PbF$_{4}$(001)/BaZnOS(110) interface
functional: ML-r2SCAN+rVV10 with HSE06 band edges
VBO (PbF$_{4}$ − BaZnOS): -3.43 eV

HgBe$_{2}$Te$_{3}$ (Imm2, #44), (130) slab
functional: ML-r2SCAN+rVV10
ionisation energy: 5.41 eV

V$_{2}$Ga$_{5}$/InAlAs$_{2}$(110) metal-semiconductor junction
functional: ML-r2SCAN with HSE06 band edges
remark: this method failed a lab check
Φ$_{Bn}$: 0.55 eV

C6H7N3O (C2/c)
functional: ML-r2SCAN+rVV10
average electron effective mass: 4.4 m_0

junction between In$_{0.125}$Al$_{0.625}$Ga$_{0.25}$As$_{0.3125}$Sb$_{0.6875}$ and Al$_{x}$Ga$_{1-x}$Sb (x = 0.5625), strained to GaSb (110)
functional: ML-HSE06+SOC
remark: this method failed a lab check
CBO (Al$_{0.5625}$Ga$_{0.4375}$Sb − In$_{0.125}$Al$_{0.625}$Ga$_{0.25}$As$_{0.3125}$Sb$_{0.6875}$): 0.22 eV

Ba$_{4}$Cu$_{5}$Hg (Amm2, #38)
functional: ML-DFT-PBEsol
G: 12.0 GPa

Pb2MoS6 (P-1), (010) surface, from the bulk band edges
functional: ML-hybrid DFT (HSE06)
ionisation energy: 5.36 eV

PdCoO$_{2}$(01-12)/Bi$_{2}$Se$_{3}$(0001) contact
functional: ML-r2SCAN+rVV10 with HSE06 band edges
remark: this method failed a lab check
Φ$_{Bn}$: -0.77 eV

TiO$_{2}$ (I4$_{1}$/amd, #141), vanadium atom occupying a Ti lattice site, at the allowed chemical potentials that minimize its formation energy
functional: ML-r2SCAN with HSE06 band edges
remark: further charges may be stable
defect formation energy with E$_{F}$ halfway between the VBM and CBM: -0.39 eV

C8H10Cl2N6Be (C2/c)
functional: ML-r2SCAN+rVV10
enthalpy of formation: -0.25 eV/atom

Cd3BiAs2Pd15 (P1)
functional: ML-DFT (r2SCAN)
enthalpy of formation: -0.31 eV/atom

YbBeF$_{4}$ (P2$_{1}$/c, #14), (012) slab
functional: ML-r2SCAN+rVV10
ionisation energy: 2.94 eV